Surrogate-model predictions

compound  method  remark  work of separation [J/m²]
Pnma SrRuO3(100) on Fm-3m PbTe(110)  ML-r²SCAN+rVV10  this method failed a lab check: work of separation  0.87
F-43m AlAs (110) on I4mm BaSrTi2O6 (100) [perovskite (110)]  ML-r²SCAN+rVV10  -  1.56
C2/m TaAs2 (10-1) on Fm-3m Ca (111)  ML-r²SCAN+rVV10  -  2.3
Ba (110) bonded to LaGaO3 (010)  ML-r²SCAN+rVV10  this method failed a lab check: a work of adhesion's change between two substrates  2.93
Pm-3m AuZn(110) on I4/mcm Ta5Si3(110)  ML-r²SCAN+rVV10  -  3.37
P-62m Pd2Si (0001) on Pm-3m LaSn3 (100)  ML-r²SCAN+rVV10  -  2.26
Ce (111) bonded to Al-terminated Nb2AlC (0001)  ML-r²SCAN+rVV10  this method has passed no lab check, and failed one on pairs that react  2.79
R-3m Y2C(0001) on P6/mmm SrPd5(0001)  ML-r²SCAN+rVV10  -  3.89
Im-3m K (111) on F-43m ZnS (111)A  ML-r²SCAN+rVV10  this method failed a lab check: work of separation  0.88
Immm RbO (001) on R-3c Al2O3 (0001)  ML-r²SCAN+rVV10  -  1.06
Ru (0001) bonded to SrMoO4 (112)  ML-r²SCAN+rVV10  this method failed a lab check: a work of adhesion's change between two substrates  1.02
Pm-3m TiRu (110) on Pnma BaCu2Se2 (001)  ML-r²SCAN+rVV10  this method failed a lab check: work of separation  2.8
P6_3/mmc Zn (10-10) on P6_3/mcm Ti5Si3 (10-10)  ML-r²SCAN+rVV10  -  3.38
Pbam Pb3O4 (100) on P-3m1 La2O2Se (0001)  ML-r²SCAN+rVV10  -  0.91
Pm-3m TbMg(111) on R-3m Y2C(0001)  ML-r²SCAN+rVV10  -  1.73
Pm-3m LaB6(111) on Imma BaPbO3(110)  ML-r²SCAN+rVV10  this method failed a lab check: work of separation  3.11
P-6m2 WC(11-20) on Fm-3m PrH2(111)  ML-r²SCAN+rVV10  -  2.66
Pm-3m PbTiO3 (110) on Pm-3m ScF3 (100)  ML-r²SCAN+rVV10  -  1.42
Ce (111) bonded to AlF3 (11−20)  ML-r²SCAN+rVV10  this method failed a lab check: a work of adhesion's change between two substrates  0.93
Fm-3m Ca (111) on I4/mmm Sr3Ti2O7 (001)  ML-r²SCAN+rVV10  this method failed a lab check: work of separation  0.93
P63/mmc Ti3SiC2(0001) on Pmmn Cu3Ge(001)  ML-r²SCAN+rVV10  -  4.01
Re (0001) bonded to Si2N2O (010)  ML-r²SCAN+rVV10  this method failed its lab check  2.57
P6_3/mmc Mg (0001) on F-43m ZnSe (111)A  ML-r²SCAN+rVV10  this method failed a lab check: work of separation  0.8
Pnma SrNbO3(010) on P4/nmm LaSF(001)  ML-r²SCAN+rVV10  this method failed a lab check: work of separation  1.58
P6_3/mmc Ti2GaN (0001) on Pnma BaI2 (001)  ML-r²SCAN+rVV10  this method failed a lab check: work of separation  0.94
Fm-3m RbCl (100) on I-42d AgInTe2 (001)  ML-r²SCAN+rVV10  -  0.21
I41/amd WB(112) on F-43m ZrCoBi(100)  ML-r²SCAN+rVV10  this method failed a lab check: work of separation  3.43
Pnma PtSi(100) on P-6m2 WC(10-10)  ML-r²SCAN+rVV10  -  2.98
I4/m Nb5Te4 (110) on R-3m Bi2Te2Se (0001)  ML-r²SCAN+rVV10  this method failed a lab check: work of separation  0.29
I4/mcm CoSn2 (101) on Fm-3m YH2 (111)  ML-r²SCAN+rVV10  -  1.51
P4/mmm FePt (101) on Pmmn RuB2 (001)  ML-r²SCAN+rVV10  -  3.23
Pmmn Cu3Sn (001) on I-42d ZnCN2 (110)  ML-r²SCAN+rVV10  this method failed a lab check: work of separation  0.56